According to ML-r²SCAN with HSE06's shift, amorphous Si0.7Zn0.13B0.1Sr0.07O0.821N0.619 (remark: a learned potential made the glass; this method failed a lab check) has an estimated Tauc gap of 4.70 eV.